Machine-learning estimates for known or invented materials (not calculations).

[ML-r2SCAN with HSE06 band edges] CaPtGa2O5 in Pccn, calcium monovacancy (V_Ca), in the growth that favours it most (remark: further charges may be stable): formation energy with the Fermi level at midgap = 0.45 eV
[ML-r2SCAN with HSE06 band edges] BaSi2O5 in Pnma, P on Si's site, in the growth that favours it most (remark: further charges may be stable): formation energy with the Fermi level at midgap = 0.33 eV
[ML-r2SCAN with HSE06 band edges] Y2O3 in Ia-3, Te on Y's site, in the growth that favours it most (remark: further charges may be stable): formation energy with the Fermi level at midgap = 1.68 eV
[ML-r2SCAN+rVV10 with HSE06 band edges] CdIn2Te4 (cadmium indium telluride) in I-4, tellurium monovacancy (V_Te), in the growth that favours it most (remark: further charges may be stable): formation energy with the Fermi level at midgap = 1.54 eV
[ML-r2SCAN with HSE06 band edges] Ca2YNbO6 in Pc, tungsten substitutional on niobium (W_Nb), in the growth that favours it most (remark: further charges may be stable): formation energy with the Fermi level at midgap = -1.01 eV
[ML-r2SCAN with HSE06 band edges] CdGa4As4S in R3m, indium substitutional on cadmium (In_Cd), in the growth that favours it most (remark: further charges may be stable): formation energy with the Fermi level at midgap = 0.07 eV
[ML-r2SCAN with HSE06 band edges] PtSnO4 in P-42_1m, platinum monovacancy (V_Pt), in the growth that favours it most (remark: further charges may be stable): formation energy with the Fermi level at midgap = 7.10 eV
[ML-r2SCAN with HSE06 band edges] ScTaO4 (scandium orthotantalate) in P2/c, interstitial scandium (Sc_i), in the growth that favours it most (remark: further charges may be stable): formation energy with the Fermi level at midgap = -0.13 eV
[ML-r2SCAN with HSE06 band edges] Ta2Ni3S8 in Pbam, hydrogen at an interstitial site (H_i), in the growth that favours it most (remark: further charges may be stable): formation energy with the Fermi level at midgap = 0.81 eV
[ML-r2SCAN with HSE06 band edges] Li2SiF6 (lithium silicofluoride) in P-3m1, interstitial fluorine (F_i), in the growth that favours it most (remark: further charges may be stable): formation energy with the Fermi level at midgap = 1.48 eV
[ML-r2SCAN with HSE06 band edges] BaSi7N10 in Pc, arsenic substitutional on silicon (As_Si), in the growth that favours it most (remark: further charges may be stable): formation energy with the Fermi level at midgap = 2.88 eV
[an ML model of the study of a defect (r2SCAN, against HSE06's band edges)] Bi2MgO5 in Pbca, lithium substitutional on magnesium (Li_Mg) (remark: further charges may be stable): E_f(defect) at EF = (EV + EC)/2 for the most favorable chemical potentials = 0.98 eV
[ML-r2SCAN with HSE06 band edges] Y2Se3 in Pnma, Y vacancy, in the growth that favours it most (remark: further charges may be stable): formation energy with the Fermi level at midgap = 1.68 eV
[ML-r2SCAN+rVV10 with HSE06 band edges] InSbSe in Cm, F on Se's site, in the growth that favours it most (remark: further charges may be stable): formation energy with the Fermi level at midgap = 1.18 eV
[ML-r2SCAN+rVV10 with HSE06 band edges] SnGe7Te8 in R3m, gallium substitutional on germanium (Ga_Ge), in the growth that favours it most (remark: further charges may be stable): formation energy with the Fermi level at midgap = 0.36 eV
[an ML model of the study of a defect (r2SCAN, against HSE06's band edges, with one trapped carrier's self-interaction removed)] SnGeO4 in Cmmm, titanium substitutional on germanium (Ti_Ge) (remark: further charges may be stable): E_f(defect) at EF = (EV + EC)/2 for the most favorable chemical potentials = 0.13 eV
[ML-r2SCAN+rVV10 with HSE06 band edges] Zn5Te4S in Imm2, Li on Zn's site, in the growth that favours it most (remark: further charges may be stable): formation energy with the Fermi level at midgap = -0.28 eV
[ML-r2SCAN with HSE06 band edges] BaGa2Si2O8 in C2/c, potassium substitutional on barium (K_Ba), in the growth that favours it most (remark: further charges may be stable): formation energy with the Fermi level at midgap = 0.33 eV
[ML-r2SCAN with HSE06 band edges] CaH2P2O7 in C2/c, F on O's site, in the growth that favours it most (remark: further charges may be stable): formation energy with the Fermi level at midgap = 1.36 eV
[ML-r2SCAN with HSE06 band edges] AgDyS2 in R-3m, vanadium substitutional on dysprosium, in the growth that favours it most (remark: further charges may be stable): formation energy with the Fermi level at midgap = 0.88 eV
[an ML model of the study of a defect (r2SCAN+rVV10, against HSE06's band edges)] Ge4SeS3 in P-1, manganese substitutional on germanium (Mn_Ge) (remark: further charges may be stable): E_f(defect) at EF = (EV + EC)/2 for the most favorable chemical potentials = 0.58 eV
[ML-r2SCAN with HSE06 band edges] AgZnAlF6 in P-31c, Sr on Ag's site, in the growth that favours it most (remark: further charges may be stable): formation energy with the Fermi level at midgap = 1.46 eV
[ML-r2SCAN+rVV10 with HSE06 band edges] Cu2InAlSe4 in I-4, Cu on In's site, in the growth that favours it most (remark: further charges may be stable): formation energy with the Fermi level at midgap = 0.34 eV
[an ML model of the study of a defect (r2SCAN, against HSE06's band edges)] LiZn2InTe4 in I-4, copper substitutional on zinc (Cu_Zn) (remark: further charges may be stable): E_f(defect) at EF = (EV + EC)/2 for the most favorable chemical potentials = 0.03 eV
[an ML model of the study of a defect (r2SCAN+rVV10, against HSE06's band edges)] K4Rb6CuSb5Au4 in P1, interstitial H (remark: further charges may be stable): E_f(defect) at EF = (EV + EC)/2 for the most favorable chemical potentials = 1.21 eV
[ML-r2SCAN with HSE06 band edges] Y2O2Se (yttrium oxyselenide) in P-3m1, oxygen-on-selenium antisite (O_Se), in the growth that favours it most (remark: further charges may be stable): formation energy with the Fermi level at midgap = 1.04 eV
[ML-r2SCAN with HSE06 band edges] ZrAuIn in F-43m, Pd on In's site, in the growth that favours it most (remark: further charges may be stable): formation energy with the Fermi level at midgap = 2.67 eV
[ML-r2SCAN with HSE06 band edges] Ag2ZnGeSe4 in I-4, O on Se's site, in the growth that favours it most (remark: further charges may be stable): formation energy with the Fermi level at midgap = 0.89 eV
[ML-r2SCAN with HSE06 band edges] FrRaInHgSbAs in F-43m, radium-on-mercury antisite (Ra_Hg), in the growth that favours it most (remark: further charges may be stable): formation energy with the Fermi level at midgap = 1.59 eV
[an ML model of the study of a defect (r2SCAN, against HSE06's band edges, with one trapped carrier's self-interaction removed)] Sr2HfO4 in P42/ncm, Cs on Sr's site (remark: further charges may be stable): E_f(defect) at EF = (EV + EC)/2 for the most favorable chemical potentials = 0.30 eV
[ML-r2SCAN with HSE06 band edges] LiC2O2 in C2/m, chlorine substitutional on oxygen (Cl_O), in the growth that favours it most (remark: further charges may be stable): formation energy with the Fermi level at midgap = 2.26 eV